{"compound": "Ba2TiSe4", "space_group": "Pnma, No. 62", "system": "Br(Se) defect", "method": "ML-HSE06", "remark": "further charges may be stable", "transition level ε(+/0) measured from the VBM [eV]": 1.91}
{"compound": "Ba2Sn8Bi", "space_group": "P-1, No. 2", "method": "ML-r²SCAN, quasi-harmonic to first order", "mean linear thermal expansion coefficient at 300 K from r2SCAN [ppm/K]": 18.8}
{"compound": "tetragonal AlInAs2(112) [zincblende (110)] grown on tetragonal SrZnF4(001)", "method": "ML-r²SCAN+rVV10", "remark": "this method failed a lab check", "work of separation (WoS) [J/m²]": 0.96}
{"compound": "Mg2SnGeN4", "space_group": "Pmn21, No. 31", "system": "Si(N) defect", "method": "ML-HSE06", "remark": "further charges may be stable", "transition level ε(0/-) measured from the VBM [eV]": 2.34}
{"compound": "InGaAs2 with an a-Y0.7Nd0.3O1.5 overlayer", "method": "ML-r²SCAN with hybrid band edges", "remark": "a learned potential made the glass; this method failed a lab check; 4f levels left out", "CBO (Y0.7Nd0.3O1.5 relative to InGaAs2) [eV]": 2.54}
{"compound": "In0.375Ga0.625As0.125Sb0.875/In0.4375Al0.0625Ga0.5As0.875Sb0.125 interface on InAs(001)", "method": "ML-HSE06 with spin–orbit coupling", "remark": "this method failed a lab check", "CBO (In0.4375Al0.0625Ga0.5As0.875Sb0.125 relative to In0.375Ga0.625As0.125Sb0.875) [eV]": -0.48}
{"compound": "LiPrO2", "space_group": "P21/c", "system": "Y on Pr's site", "method": "ML-r²SCAN with HSE06 band edges", "remark": "further charges may be stable; 4f levels left out", "transition level ε(+/0) measured from the VBM [eV]": 0.49}
{"compound": "CdInSbS", "space_group": "C2", "method": "ML-r²SCAN and r²SCAN+rVV10", "high-frequency relative permittivity": 9.7}
{"compound": "WHg7As7P6", "space_group": "R3, No. 146", "method": "ML-r²SCAN+rVV10", "shear modulus G [GPa]": 9.2}
{"compound": "Al2Pt(BiO3)2F2", "space_group": "I41/amd", "system": "Sb on Pt's site", "method": "ML-HSE06", "remark": "further charges may be stable", "transition level ε(0/-) measured from the VBM [eV]": 2.37}
{"compound": "ScAg4 on c-BN(001)", "method": "ML-r2SCAN", "interface energy per unit area [J/m²]": 3.32}
{"compound": "CH4FeAsO4·H2O", "space_group": "Pc, No. 7", "method": "ML-HSE06", "high-frequency relative permittivity": 3.05}
{"compound": "film of Na(110) on α-cristobalite-structured SiO2(111)", "method": "ML-r²SCAN+rVV10 with HSE06 band edges", "electron Schottky barrier [eV]": 2.76}
{"compound": "Rb4LiTa5O15", "space_group": "Pm, No. 6", "method": "ML-r²SCANh", "high-frequency relative permittivity": 4.27}
{"compound": "Ca3TaP3O", "space_group": "Pnma, No. 62", "method": "ML-r²SCAN+rVV10", "CBM effective mass [m0]": 0.91}
{"compound": "BaPdIn3", "space_group": "Cmcm, No. 63", "system": "(021) facet", "method": "ML-r2SCAN", "WF [eV]": 3.45}
{"compound": "In", "space_group": "I41/amd", "system": "dilute Sn solute", "method": "ML-r2SCAN", "enthalpy of solution from the pure element [eV]": 0.38}
{"compound": "Sc3LaTa12O36", "space_group": "Cm, No. 8", "system": "(010) facet", "method": "ML-r2SCAN", "ionization energy [eV]": 7.02}
{"compound": "KNi2(BO3)Cl2", "space_group": "R32, No. 155", "system": "V(B) defect", "method": "ML-HSE06", "remark": "further charges may be stable", "transition level ε(+/0) measured from the VBM [eV]": 1.36}
{"compound": "Tl2CoPd4Ge2", "space_group": "I4/mmm, No. 139", "method": "ML-r2SCAN", "compression modulus [GPa]": 87}
{"compound": "CuS2 on AlN(0001)", "method": "ML-r2SCAN", "interface energy per unit area [J/m²]": 1.21}
{"compound": "Mg3Ta2In6", "space_group": "I4/mmm, No. 139", "system": "(101) facet", "method": "ML-r2SCAN", "WF [eV]": 4.01}
{"compound": "Be dissolved in Pt at 500 K", "method": "ML-r2SCAN", "ΔG_seg at grain boundaries [eV]": -0.41}
{"compound": "YPt3 on SiGe(110)", "method": "ML-r²SCAN with HSE06 band edges", "remark": "this method failed a lab check", "electron Schottky barrier [eV]": 0.78}
{"compound": "amorphous P26Fe25B31Ge18", "method": "ML-r2SCAN", "remark": "a learned potential made the glass; the modulus is about 15% above a fully relaxed glass's", "E [GPa]": 125}
{"compound": "Gd3Si5 on AlAs(110)", "method": "ML-r2SCAN", "interface energy per unit area [J/m²]": 0.10}
{"compound": "1L-InSe contacted by Tl(0001)", "method": "ML-r²SCAN+rVV10 with HSE06 band edges", "remark": "this method failed a lab check", "electron Schottky barrier [eV]": 0.04}
{"compound": "Cs3KF4", "space_group": "Cmmm, No. 65", "method": "ML-r2SCAN", "static dielectric constant": 8.6}
{"compound": "Si1−xGex (x = 0.5625)/Si1−xGex (x = 0.8125) interface on GaAs(001)", "method": "ML-HSE06 with spin–orbit coupling", "remark": "this method failed a lab check", "VBO (Si0.4375Ge0.5625 relative to Si0.1875Ge0.8125) [eV]": -0.15}
{"compound": "β-Al0.75In0.5Ga0.75O3/β-AlIn0.25Ga0.75O3 on β-Al1.25Ga0.75O3(010)", "method": "an ML model of a dielectric-dependent hybrid with spin–orbit coupling", "remark": "this method failed a lab check", "CBO (β-AlIn0.25Ga0.75O3 relative to β-Al0.75In0.5Ga0.75O3) [eV]": 0.78}
{"compound": "RaMg2Sb2", "space_group": "P-3m1, No. 164", "system": "(10-13) facet, from the bulk band edges", "method": "ML-r2SCAN", "ionization energy [eV]": 3.88}
{"compound": "RaSi2P2", "space_group": "P42mc, No. 105", "method": "ML-HSE06 with spin-orbit coupling where it matters, averaged at 300 K, over all directions", "⟨mh*⟩ (HSE06) [m0]": 0.45}